Surrogate-model predictions for real and hypothetical materials:

Ta₂MoCN₂ (Amm2, orthorhombic) was studied in ML-PBEsol, where its room-temperature resistivity equals 24 μΩ cm.
Within ML-PBEsol + spin-orbit coupling, Th₂Si₃S (Cmcm, orthorhombic) is found to have a room-temperature resistivity of 33 μΩ cm.
Within ML-r2SCAN, Cr16BP (Pmmn) is found to have a room-temperature resistivity of 80 μΩ cm.
Within ML-r2SCAN, Fe₅Ni₆Cu (Cmmm, orthorhombic) is found to have a room-temperature resistivity of 3.4 μΩ cm.
Rh₂Zn₂Ge (P3̄m1, trigonal) was studied in ML-r2SCAN, where its room-temperature resistivity equals 16 μΩ cm.
HgSn4 (R-3m) was studied in ML-r2SCAN, where its room-temperature resistivity equals 15 μΩ cm.
HfIrAl₂ (Cmcm, orthorhombic) was studied in ML-PBEsol, where its room-temperature resistivity equals 27 μΩ cm.
Within ML-PBEsol, BaCu9In4 (P3) is found to have a room-temperature resistivity of 24 μΩ cm.
Y₃As₂S (P3̄m1, trigonal) was studied in ML-r2SCAN, where its room-temperature resistivity equals 18 μΩ cm.
Hf2ZrSn3S3 (P4/nmm) was studied in ML-PBEsol + spin-orbit coupling, where its room-temperature resistivity equals 33 μΩ cm.
Within ML-r2SCAN, Y₄Rh₃Ag (P4/mmm, tetragonal) is found to have a room-temperature resistivity of 14 μΩ cm.
ZrAlHf (Pnma, orthorhombic) was studied in ML-r2SCAN, where its room-temperature resistivity equals 75 μΩ cm.
Within ML-PBEsol + spin-orbit coupling, Sc₃Ru₂PtGa₃ (P6̄2m, hexagonal) is found to have a room-temperature resistivity of 65 μΩ cm.
Within ML-PBEsol, Nb₃Y (Fm3̄m, cubic) is found to have a room-temperature resistivity of 38 μΩ cm.
Within ML-r2SCAN, Sm3Rh2 (R-3) is found to have a room-temperature resistivity of 175 μΩ cm.
CaNbSi₃ (Cmcm, orthorhombic) was studied in ML-r2SCAN, where its room-temperature resistivity equals 41 μΩ cm.
K₆Ta₂Nb₄Ge₃ (P3̄m1, trigonal) was studied in ML-r2SCAN, where its room-temperature resistivity equals 41 μΩ cm.
Y₂TiN₂ (Pnma, orthorhombic) was studied in ML-PBEsol, where its room-temperature resistivity equals 50 μΩ cm.
La3NiIr2 (Cmcm) was studied in ML-r2SCAN, where its room-temperature resistivity equals 59 μΩ cm.
Within ML-r2SCAN, CaSi₂Sb (P2₁, monoclinic) is found to have a room-temperature resistivity of 71 μΩ cm.
MnAuSn₂ (P3̄m1, trigonal) was studied in ML-r2SCAN, where its room-temperature resistivity equals 18 μΩ cm.
ZrZnGa₄Al₁₀ (P4/mmm, tetragonal) was studied in ML-r2SCAN, where its room-temperature resistivity equals 10 μΩ cm.
Ga₂TiIn (Fm3̄m, cubic) was studied in ML-r2SCAN, where its room-temperature resistivity equals 23 μΩ cm.
Within ML-r2SCAN, KCu₂Te₂ (I4/mmm, tetragonal) is found to have a room-temperature resistivity of 36 μΩ cm.